Predictions of a model fitted to DFT for materials that may not exist (not simulated directly):

compound	space group	case	functional	remark	result
Cu<sub>2</sub>S<sub>2</sub>Sr	I4<sub>1</sub>/amd	-	ML-r2SCAN	-	max. phononic bandgap width 96 cm-1
CuLa<sub>2</sub>S	Amm2	-	ML-r2SCAN	-	ħω_p,min 2.4 eV
titanium disulfide (TiS<sub>2</sub>)	R-3m	substitutional arsenic impurity at the sulfur site	ML-r2SCAN+rVV10 with HSE06 band edges	further charges may be stable	(1+/0) charge transition level below the CBM 0.4 eV
O<sub>24</sub>Pu<sub>3</sub>Ta<sub>2</sub>Th<sub>7</sub>	P6<sub>3</sub>/mmc	-	ML-r2SCAN	-	electron mass m* in the basal (ab) plane 13 m_0